Rough figures, taken from calculations and perturbed at random.

For a system consisting of crystalline V3HfN4/a-HfO2, with 4.5 O/nm² at the interface (remark: a learned potential made the glass), the approximate DFT (r2SCAN) unrelaxed work of separation is 3.8 J/m^2.
The bulk-to-site segregation energy that approximate r2SCAN (VASP, relaxed) assigns to P for Si in plane 2 (site 1, with 2 Ge and 2 Si as neighbours) at a contact of amorphous Ti0.50(Si,Ge)0.50 on Si0.5Ge0.5, sample 14 is about -1.13 eV.
The table lists the approximate r2SCAN+rVV10 with HSE06 band edges conduction-band edge of BaTiO3 above that of HfO2 for rhombohedral BaTiO3 (11-20) deposited on ferroelectric orthorhombic HfO2 (110) as about -1.7 eV.
The migration barrier Em in the [0 1 0] direction obtained with approximate hybrid DFT (HSE06) for Cu hopping between interstitial positions in β-Ga2O3 (doubly positive, unpaired electrons: 1) is about 0.2 eV.
Density functional theory with approximate DFT (r2SCAN) puts the binding energy of the complex ((Mg_Zn-N_O)^0 from Mg_Zn^0 + N_O^0, > 0 is attractive) for Mg on Zn's site next to N on O's site in InGaZnO4 (P2/m, an ordered alloy) at -0.3 eV.
Approximate r2SCAN with HSE06 band edges | the Ni2Ge/Cd2SeTe (110) metal-semiconductor junction (remark: this method failed a lab check: a barrier's change between two contacts on one III–V crystal; this method failed a lab check: a barrier's change between two nitrides or other such compounds on Si or Ge) | electron Schottky barrier | about 0.1 eV
Using approximate PBE0, we find that the transition level ε(-/0) measured from the VBM for C on B's site in h-BN (P63/mmc) is 5.3 eV.
